# Output of a DFT surrogate

trigonal Ba8LiAl6Cu2Ag3 (P3m1) by ML-r2SCAN => magnetic moment 0.006 Bohr magnetons per atom
orthorhombic Y4Ni3Zn (Pmm2) by ML-r2SCAN => 33 component of the elastic stiffness tensor in Voigt notation 99 GPa
monoclinic Mn2Pt2Ni (C2/m) by ML-r2SCAN => resistivity–mean free path product (ρλ) 16.8 ×10⁻¹⁶ Ω m²
trigonal Sc5MgZn3 (P3121) by ML-r2SCAN => interband part of Im ε(ω) at a photon energy of 3 eV 10.0
MnIn2GeO6 (R3) by ML-r²SCAN+U => mean-field estimate of the ordering temperature 7.7 K
triclinic C9Rb12ClMoN5O6 (P-1) by ML-r²SCAN+rVV10 => energy of the next same-spin conduction band above the lowest conduction band 0.03 eV
tetragonal Cu3OsSe5 (P-421m) by ML-r²SCAN+rVV10 => density of states at the Fermi level 0.466 per eV per atom
orthorhombic CdSiAsP (I212121), C at the P position (C_P) by ML-r²SCAN with HSE06 band edges (remark: further charges may be stable) => charge-state transition level (0/1-) under the CBM 1.81 eV